Estimates, from a fitted model

Columns: ML-estimated bulk modulus [gigapascals]; ML-estimated characteristic Debye temperature [K]; ML-estimated thermal conductivity λ [W/(m K)]; ML-estimated energy of formation [eV/atom]; ML-estimated tensile modulus [GPa]
Li₂AuO₃: 77 339 4.0 -1.3 100
ZnH₄Pb₂Si₆N₆O₈: 75 421 2.5 -1.6 111
YbCaSi₄N₇: 181 693 10 -1.5 291
Mo₃Sb₆.₃₃Te₀.₆₇: 113 283 3.7 -0.14 156
HoCo₂P₂: 147 444 24 -1.0 245
Zr₂Mg₂₄Ge₃Sn₁₀C: 52 356 2.0 -0.32 88
CaN: 65 457 5.4 -0.8 96
Pd₂.₈Ba₀.₂Ag₂S: 113 203 12 -0.28 80
Sn₆Te₃PbSe₅: 41.1 186 0.64 -0.40 51
Ni3Sn7 (Im-3m): 95 262 42 -0.21 110
Ba₂GdICl₆: 31.8 186 0.72 -2.7 33.8
La₃Cu: 30.1 152 4.2 -0.11 31.9
KAs₃: 14.2 175 1.5 -0.25 21.4
SrBiTeO: 44.9 184 1.3 -1.6 56
Cs₃VO₄: 30.7 185 0.9 -2.3 29.2
BaMg (Cmcm, #63): 15.6 172 16 -0.09 24.3